Estimated by a model fitted to DFT

A P atom occupying a N site next to an O atom at an interstitial site in wurtzite GaN [P63mc] was studied in estimated HSE06, where its binding energy of the pair in charge state -2 equals 0.18 eV.
Within ML-HSE06, Cd on Hf's site next to N on O's site in monoclinic HfO2 [P21/c] is found to have an energy lowering upon pairing, Cd_Hf(-2) + N_O(+4) → Cd_Hf–N_O(+2) of 3.2 eV.
Within surrogate HSE06, the nearest-neighbour pair of the As-on-Si substitution and one Sb atom in place of a host Si atom in 4H-SiC is found to have a complex binding energy, As_Si(+1) + Sb_Si(+1) → As_Si–Sb_Si(+2) of -0.46 eV.
The C_O-Lu_Zr complex in monoclinic ZrO2 [P21/c] was studied in surrogate HSE06, where its complex binding energy for total charge -3 equals -0.77 eV.
A single O atom replacing C and a single Au atom replacing C side by side in C [Fd-3m] was studied in ML-estimated HSE06, where its equilibrium binding energy at the conduction band's bottom equals 3.22 eV.
Within ML-predicted HSE06, the V_Si defect immediately neighbouring a single Pd atom replacing Si in silicon is found to have a binding energy for Pd_Si(-1) + v_Si(-1) → Pd_Si–v_Si(-2) of 3.11 eV.
Within estimated HSE06, the 1NN complex of Ba on the Ge sublattice with an interstitial O atom in alpha-Ge is found to have a fixed-charge binding energy (q = +2) of 0.92 eV.